# Properties predicted by machine learning (not simulated directly)

[ML-r2SCAN meta-GGA] Y2Ni3P in P63/mmc: volume-normalised absorption cross-section of a small spherical particle in water over 400–700 nm = 15 μm²/μm³